ML estimates for possibly hypothetical materials

- V3C2 (vanadium carbide) (space group R-3c, no. 167), (10-14) surface plane: ML-r2SCAN meta-GGA surface energy σ 2.78 J/m^2
- Ba2H3Cl (space group P-3m1, no. 164): ML-r2SCAN meta-GGA electronic dielectric constant 3.72
- amorphous Fe57La19Cr24: ML-r2SCAN meta-GGA (remark: a learned potential made the glass) dens. 6.83 g/cm³
- Mg-Pd-Al compound Mg3Pd4Al (space group P4/mmm, no. 123): ML-r2SCAN meta-GGA shear modulus G 38.6 GPa
- Fe2AlVO6 (iron aluminum vanadium oxide) (space group P1, no. 1): ML-PBEsol+U electronic dielectric constant 6.93
- Al0.59H0.3N0.11 glass (ρ = 2.060 g/cm³): ML-r2SCAN+rVV10 (remark: a learned potential made the glass) E_form -0.23 eV atom⁻¹
- film of TiN(001) on MnP-type PtSi(011): ML-r2SCAN+rVV10 (remark: this method failed a lab check) work of separation W_sep 1.62 J/m^2
- Hf-Ti-Al compound Hf3Ti2Al (space group Cmmm, no. 65): ML-r2SCAN meta-GGA ρ(300 K) 109 micro-ohm cm
- Ta(111)/monolayer GaSe contact: ML-r2SCAN+rVV10 ideal work of separation (unrelaxed) 5.28 J/m^2
- Hf4Cu2N (hafnium copper nitride) (space group Fd-3m, no. 227): ML-r2SCAN+rVV10 predicted bandgap energy 0.00 eV
- PrInO3 (space group Pnma), interstitial O, in the growth that favours it most: ML-r2SCAN with HSE06 band edges (remark: further charges may be stable) formation energy for EF in the middle of the band gap 2.62 eV
- amorphous Si59B34Sc7 oxide: ML-r2SCAN+rVV10 (remark: a learned potential made the glass) dens. 2.18 g/cm³
- Pt-Pd-Zn compound Pt3PdZn4 (space group P-3m1, no. 164), (0001) surface plane: ML-r2SCAN meta-GGA vacuum work function 4.72 eV
- HfH2(101) (I4/mmm) covered by Al(110) (Fm-3m): ML-r2SCAN+rVV10 (remark: this method failed a lab check) work of separation W_sep 2.00 J/m^2
- Y2IrGa4 (space group Amm2): ML-r2SCAN meta-GGA ωp 3.56 eV
- amorphous Si29Ga23Se48: ML-r2SCAN+D3 (remark: a learned potential made the glass) E_form -0.35 eV atom⁻¹
- Sc2SbSe (space group R-3m): ML-r2SCAN meta-GGA ρ(300 K) 30.0 micro-ohm cm
- C2/c SrSiO3(11-1) on R-3m Bi2Se3(0001): ML-r2SCAN+rVV10 (remark: this method failed a lab check) work of separation W_sep 0.32 J/m^2
- SrBAsO5 (space group P31), (11-20) surface: ML-r2SCAN meta-GGA surface energy σ 0.68 J/m^2
- MnIr(101) (P4/mmm) covered by Sr3SnO(100) (Pm-3m): ML-r2SCAN+rVV10 (remark: this method failed a lab check) work of separation W_sep 2.21 J/m^2
- non-crystalline Al0.51Fe0.41Lu0.08: ML-r2SCAN meta-GGA (remark: a learned potential made the glass) dens. 5.63 g/cm³
- CaNiTa2N4 (calcium nickel tantalum nitride) (space group Cmcm, no. 63), (010) surface plane: ML-r2SCAN meta-GGA surface energy σ 1.35 J/m^2
- YPd (space group Pnma), (001) surface: ML-r2SCAN meta-GGA vacuum work function 3.16 eV
- Mo-Hf-Sn compound Mo2Hf6Sn (space group C2/m, no. 12): ML-r2SCAN meta-GGA ΔHf -0.14 eV atom⁻¹